# A fitted model's guesses for known or invented materials (not first-principles results)

Q: What does ML-r2SCAN+U+rVV10 give for FeCeF7 (space group P4322)?
A: The predicted Eg^dir is 2.7 eV.